Estimates, from a fitted model

Columns: ML-estimated ionization energy IE [eV]; ML-estimated total thermal conductivity [W/(m K)]; ML-estimated bulk modulus B [GPa]; ML-estimated melting point T_m [K]
CsK2P is 1.7, 0.74, 18, 850
Cl₃CsPd (Pm3̄m) is 6.7, 1.23, 24, 760
Sb2Se2.92O0.08 is 5.2, 0.82, 30, 830